Estimates, from a fitted model

# ML-estimated volume per atom [Å³]; ML-estimated highest Raman-active frequency [cm⁻¹]; ML-estimated bulk modulus [GPa]; ML-estimated formation energy [eV atom⁻¹]
Ca$_{2.7}$Ba$_{0.3}$Ge$_2$As$_4$ = 25 303 48.9 -0.84
K$_2$In$_3$AgO$_6$ (potassium indium silver oxide) = 15.2 598 101 -1.66
CsP$_3$ (cesium phosphide) (Pnma) = 32 600 12.3 -0.39
Tm2WS6 = 22 428 52 -1.48
intermetallic Dy$_3$Rh$_2$Pd$_3$ = 18.6 210 125 -0.84
Y$_4$MnCu$_6$S$_{10}$ (yttrium manganese copper sulfide) = 19.2 355 77 -1.37
Ba3V4H20N2O20 = 10.3 3066 36.1 -1.60
Na$_8$Mo$_4$N$_2$O$_{13}$ = 14.7 1001 44.6 -1.93
cerium oxyfluoride = 15.4 425 116 -4.15
K$_2$CrH$_2$F$_8$ = 13.6 1458 21.7 -2.56
SbH$_5$I$_7$Cl$_6$O = 28 1595 10.0 -0.46
NaLaGeO$_4$ = 14.2 779 87 -2.76
R$\bar{3}$c Sr$_3$Mn$_2$P$_6$H$_6$O$_{24}$ = 11.5 2153 62 -2.44
F$_6$MgPtSr = 14.3 574 69 -3.08
TiAl$_2$I$_8$ (titanium aluminum iodide) = 39 368 9.8 -0.83
Dy$_3$CoInS$_7$ (dysprosium cobalt indium sulfide) = 21 382 68 -1.67